Mg2NiIn3 (Cmcm)
functional: ML-r²SCAN
Re(ε) at 633 nm: -11.8

Ca3MnSb2O9 (P-3m1)
functional: ML-r2SCAN+U
relative change in magnetic moment per unit volumetric strain, (dM/M)/(dV/V): 0.07